# Values estimated by a neural network (not calculations)

an ML model of the study of adsorption in HSE06+D4 (starting from r2SCAN's structures) run on RaTa7O9 in P4/mmm, (310) surface finished: adsorption energy of NH3 by HSE06+D4 = -1.47 eV
ML-DFT-r2SCAN run on Sm/InAlAs2 (001) Schottky junction finished: interface energy = -3.10 J/m²